# Properties predicted by machine learning

Calculations on orthorhombic ordered Cd$_{1.5}$Hg$_{1.5}$GeTe$_{4}$ (Pmn2$_{1}$) with ML-r2SCAN+rVV10 (remark: without LO-TO splitting) yield a highest Γ-point phonon frequency of 200 1/cm.
With ML-r²SCAN, we obtain for Zn solute in Au at 400 K an intergranular segregation free energy of -0.18 eV.